Formula  Symmetry  System  Method  Remark  Result
orthorhombic SrGa2S4  Fddd, No. 70  Ga on the Sr site  ML-r2SCAN with HSE06 band edges  further charges may be stable  (0/-1) acceptor level above the valence band 1.63 eV
cubic V6Al2C  Fm-3m, No. 225  -  ML-r²SCAN  -  ωp 2.22 eV
monolayer Bi2Se3 on Au(100)  -  -  ML-r2SCAN+rVV10 with HSE06 band edges  this method failed a lab check  Ec − EF at the interface -0.71 eV
monoclinic BaC2O4  C2/m, No. 12  -  ML-r²SCAN  -  predicted E_gap 3.65 eV
tetragonal NbMoO4 (110) surface  P-42_1m, No. 113  -  ML-r²SCAN  -  OH adsorption energy (r2SCAN) -1.16 eV
Yb4RuGa  C2/c  -  ML-r²SCAN  -  predicted E_gap 0.00 eV
hexagonal Sc2ZnN  P6_3/mmc, No. 194  neutral Zn monovacancy, zinc-rich environment  ML-r²SCAN  -  defect formation energy 1.27 eV
tetragonal Ra3V2ZnO8F2  I-4, No. 82  -  ML-r2SCAN+rVV10  -  ΔEf -3.05 eV per atom
amorphous La0.54K0.23P0.23O1.5  -  -  ML-r2SCAN+rVV10  a learned potential made the glass  Young's modulus of elasticity 56 GPa
orthorhombic FrLi2As  Pmmn, No. 59  -  ML-r2SCAN+rVV10  -  ΔEf -0.70 eV per atom
platinum silicide on a 4H-SiC(0001) substrate  -  -  ML-r2SCAN with HSE06 band edges  this method failed a lab check  Ec − EF at the interface 1.83 eV
InAlAs (75% In)/InAlAs (43.75% In) heterojunction (substrate: InP(110))  -  -  ML-HSE06 + SOC  this method failed a lab check  valence band step from the second layer to the first layer 0.25 eV
Hf3ZnN  Pm-3m  (110) surface  ML-r²SCAN  -  work function Φ 3.32 eV
orthorhombic CsK2LiH4  Cmcm, No. 63  -  ML-HSE06  -  predicted E_gap 4.31 eV
NiGe on 6H-SiC(000-1)  -  -  ML-r²SCAN  -  energy per unit interface area 1.72 J/m2
bilayer InGeTe  -  -  ML-r2SCAN+rVV10  this method failed a lab check  W_sep 0.253 J/m2
amorphous Si0.46La0.42Al0.12O1.73  -  -  an ML model of a learned potential  -  volumetric mass density 4.26 g/cm3
triclinic Rb2TiTlOF5  P-1, No. 2  paired F-on-Tl and Tl-on-F antisites, charge: 0  ML-r²SCAN  -  E_f (close antisite pair) 2.12 eV
ScPd on an O-terminated diamond(110) substrate  -  -  ML-r²SCAN  -  energy per unit interface area -3.87 J/m2
Ti2BeCu2GeTe5  P3m1  -  ML-HSE06  -  predicted E_gap 0.11 eV
amorphous SiO2–HfO2 dielectric stack whose thulium oxide interlayer contains 3.6×10¹⁴ cations per square centimetre  -  -  ML-r²SCAN  a learned potential made the glass; this method failed a lab check; the HfO2 is largely crystalline  Vt shift -0.244 V
SrCu3H18Br3N12  C2/c  (11-2) surface  ML-r2SCAN+rVV10  -  surface energy per unit area 0.28 J/m2
Mg4BaO5  C2/m  -  ML-HSE06  -  predicted E_gap 4.54 eV
SrZr0.5Hf0.5O3/barium titanate heterojunction (substrate: PbSnO3(001))  -  -  an ML model of a dielectric-dependent hybrid + SOC  this method failed a lab check  conduction band step from the first layer to the second layer -2.19 eV
zirconium carbide (100)/monolayer germanium selenide junction  -  -  ML-r2SCAN+rVV10 with HSE06 band edges  this method failed a lab check  Ec − EF at the interface 1.08 eV
tetragonal LiFeNi4Rh2  P4mm, No. 99  neutral Fe monovacancy, iron-rich environment  ML-r²SCAN  -  defect formation energy 2.04 eV
cubic Ca2PF  Fd-3m, No. 227  Tm on the Ca site  ML-r2SCAN with HSE06 band edges  further charges may be stable; 4f levels left out  (+1/0) donor level above the valence band 1.91 eV
monoclinic Sm2(TiN2)3 (110) surface  C2/c, No. 15  -  ML-r²SCAN  -  surface energy per unit area 1.31 J/m2
VMnFeGa  F-43m  -  ML-r²SCAN  -  ωp 3.54 eV
monoclinic GeSe  P2_1/c, No. 14  -  ML-HSE06  -  electronic dielectric constant 12.4
amorphous Te0.73Al0.2B0.07O1.87  -  -  ML-r²SCAN  a learned potential made the glass  εs 16.0
V3Se5  P21/m  Te on Se's site  ML-DD-RSH-CAM  further charges may be stable  (0/-1) acceptor level above the valence band 0.80 eV